Estimates from a network trained on simulations for materials that may not exist:

Mg2TbRuO6 (P21/c) | ML-r2SCAN meta-GGA | Debye temperature 536 K
PdBi4 (#125) | ML-r2SCAN meta-GGA | Debye temperature 121 K
Lu3AsTi (#63) | ML-r2SCAN meta-GGA | Debye temperature 262 K
PrCu3Ru4S12 (#204) | ML-r2SCAN meta-GGA | Debye temperature 440 K
Ba2AgSb2 (C2/m) | ML-r²SCAN+rVV10 | Debye temperature 199 K
RuZnP (P-62m) | ML-r2SCAN meta-GGA | Debye temperature 409 K
Rh3Te2 (R32) | ML-r2SCAN meta-GGA | Debye temperature 291 K
Cr7IrF12 (#2) | ML-r2SCAN meta-GGA | Debye temperature 277 K
Sc2SbO5F (#14) | ML-r2SCAN meta-GGA | Debye temperature 608 K
BaAu2Bi2 (P21/m) | ML-r²SCAN+rVV10 | Debye temperature 138 K
CaGdGe4Pd4 (#129) | ML-r2SCAN meta-GGA | Debye temperature 235 K
UTaTl5B4Pb4 (P2/m) | ML-r2SCAN meta-GGA | Debye temperature 136 K
Ba2Mn2CrO9 (#2) | ML-r²SCAN+U | Debye temperature 363 K
Ca7GeN6 (#60) | ML-r2SCAN meta-GGA | Debye temperature 539 K
Ba8ZnSn2 (#12) | ML-r2SCAN meta-GGA | Debye temperature 133 K
Nd2TiGa2PbO10 (Amm2) | ML-r2SCAN meta-GGA | Debye temperature 452 K